Surrogate-model predictions

{"compound": "beta-Ga2O3", "system": "Ca on Ga's site next to Y on Ga's site", "method": "ML-HSE06", "fixed-charge binding energy (q = -1) [eV]": 0.01}
{"compound": "β-Si3N4", "space_group": "P63/m", "system": "nearest-neighbor pair of a Li atom at an interstitial site and a missing N atom", "method": "ML-estimated HSE06", "charge-conserving binding energy for v_N(-1) + Li_i(+1) → v_N–Li_i(0) [eV]": 2.04}